Formula; Space group; Functional; Optical constant n at 589 nm
Ba2Tb2Si4O13; C2/c; ML-r2SCAN shifted to the HSE06 gap; 1.75
monoclinic Ga12H17NSe; P21; ML-r2SCAN+rVV10 shifted to the HSE06 gap; 2.41
Sr2AuSb; Fm-3m; ML-r2SCAN+rVV10 shifted to the HSE06 gap; 3.37
orthorhombic GdSrBSe2S; Cmcm; ML-r2SCAN shifted to the HSE06 gap; 2.74
monoclinic MoCu2O4; Cm; ML-r2SCAN shifted to the HSE06 gap; 2.96
triclinic Bi2Ag2I7ClO24; P1; ML-r2SCAN shifted to the HSE06 gap + spin-orbit coupling; 2.14
monoclinic PaAgBaS4; P21; ML-r2SCAN+rVV10 shifted to the HSE06 gap; 3.10
monoclinic C4H10ONBr; P21/c; ML-r2SCAN+rVV10 shifted to the HSE06 gap; 1.66
cubic CaLi6Br2Cl6; P213; ML-r2SCAN shifted to the HSE06 gap; 1.69
tetragonal CuNbNaPSe4; I-42m; ML-r2SCAN shifted to the HSE06 gap; 3.57
cubic Sc2Ca3Si3O12; Ia-3d; ML-r2SCAN shifted to the HSE06 gap; 1.78
monoclinic Dy2YCs3Te6; C2/m; ML-r2SCAN+rVV10 shifted to the HSE06 gap; 2.70
trigonal PaTe2O8F; P-3m1; ML-r2SCAN shifted to the HSE06 gap; 1.93
monoclinic LuNaF4; C2/m; ML-r2SCAN shifted to the HSE06 gap; 1.45
monoclinic AsPO5; C2/c; ML-r2SCAN shifted to the HSE06 gap; 1.76
trigonal Al2Y6SiSe14; P3; ML-r2SCAN+rVV10 shifted to the HSE06 gap; 2.91
orthorhombic Mn2TiO6; Fddd; ML-r2SCAN+U shifted to the HSE06 gap; 2.76
Ag2CdSnTe3S; Cm; ML-r2SCAN+rVV10 shifted to the HSE06 gap; 3.09
monoclinic CrPu3O8H; P21/c; ML-r2SCAN+U shifted to the HSE06 gap; 2.56
triclinic C20H20AsN6O10; P-1; ML-r2SCAN+rVV10 shifted to the HSE06 gap; 1.86
monoclinic Zn5MgS6; C2/m; ML-r2SCAN shifted to the HSE06 gap + spin-orbit coupling; 2.74
orthorhombic Au2KCs3O; Immm; ML-r2SCAN shifted to the HSE06 gap; 2.27
C2H3N3OS; P-1; ML-r2SCAN+rVV10 shifted to the HSE06 gap; 1.85
RbErBeSe3; Cmcm; ML-r2SCAN+rVV10 shifted to the HSE06 gap; 2.37